Rough figures, taken from calculations and perturbed at random

## Si-I, Sb(Si)-Vac(Si)
approximate HSE06 results
remark: the host may rearrange around v_Si(-2)
binding energy Eb (isolated defects minus complex) for (Sb(Si)–Vac(Si)) (q = -1) formed from Sb(Si) (q = +1) + Vac(Si) (q = -2): 1.9 eV